Sc₁₀Sn₃Sb₃ in P6̄2m, #189 / ML-r2SCAN / ωp 1.99 eV
a-Y₀.₆₇Zr₀.₂₇Ti₀.₀₆O₁.₆₆₅ / ML-r2SCAN+rVV10 (remark: a learned potential made the glass) / Young's modulus 121 GPa